1. a-Co59W26N15: ML-r2SCAN (remark: a learned potential made the glass) formation energy per atom 0.2 eV atom⁻¹
2. amorphous Al74Si15Hf11 oxide: ML-r2SCAN+rVV10 (remark: a learned potential made the glass) formation energy per atom -3.2 eV atom⁻¹
3. amorphous 45.3Al2O3·25.6La2O3·20.5TiO2·8.5HfO2: ML-r2SCAN+rVV10 (remark: a learned potential made the glass) formation energy per atom -3.5 eV atom⁻¹
4. amorphous 37.2La2O3·28.1Ta2O5·34.7TiO2: ML-r2SCAN+rVV10 (remark: a learned potential made the glass) formation energy per atom -3.5 eV atom⁻¹
5. amorphous B51Ta49 oxide: ML-r2SCAN+rVV10 (remark: a learned potential made the glass) formation energy per atom -2.8 eV atom⁻¹
6. amorphous 71.3In2O3·19.1TiO2·7SiO2·2.6Ga2O3: ML-r2SCAN+rVV10 (remark: a learned potential made the glass) formation energy per atom -2.0 eV atom⁻¹
7. amorphous Mg81La19 oxynitride with 48% N: ML-r2SCAN+rVV10 (remark: a learned potential made the glass) formation energy per atom -1.9 eV atom⁻¹
8. Co62Fe5B24C9 amorphous alloy: ML-r2SCAN (remark: a learned potential made the glass) formation energy per atom 0.1 eV atom⁻¹